Surrogate-model predictions

We ran estimated HSE06 on a complex of one Zn atom in place of a host Ge atom and the Cu_Ge substitutional defect at nearest-neighbour separation in argutite (GeO2) and found that its binding energy at E_F = mid-gap is -0.51 eV. We ran surrogate HSE06 on substitutional F on the As site adjacent to the Sr_Ga substitutional defect in zinc-blende GaAs and found that its pair binding energy at total charge -1 is 1.6 eV. When the nearest-neighbour configuration of one Hf atom in place of a host Si atom and B on the Si sublattice in 3C-SiC is calculated with ML-estimated HSE06, the binding energy (positive if they attract) (B_Si(-1) + Hf_Si(0) → B_Si–Hf_Si(-1)) is 0.21 eV. We ran ML-predicted HSE06 on Y in place of one Zr atom beside substitutional W on the Zr sublattice in monoclinic ZrO2 (space group P21/c) and found that its pair binding energy at total charge -1 is 0.11 eV.